Estimated by a model fitted to DFT

crystal	theory	remark	W_sep [J/m^2]
Cu(001) on RuO2(110) (rutile structure)	surrogate r2SCAN+rVV10	this method has passed no lab check, and failed one on pairs that react	2.05
LaScO3(010) (orthorhombic perovskite structure)/Mg(0001) interface	surrogate r2SCAN+rVV10	this method failed a lab check: a work of adhesion's change between two substrates	1.45
trigonal Tm2O2S(0001) covered by rhombohedral NaLuS2(0001)	surrogate r2SCAN+rVV10	-	0.55
triclinic HfZrO4(110) [baddeleyite (110)] covered by tetragonal TaNi2(001)	surrogate r2SCAN+rVV10	this method failed a lab check: work of separation	1.62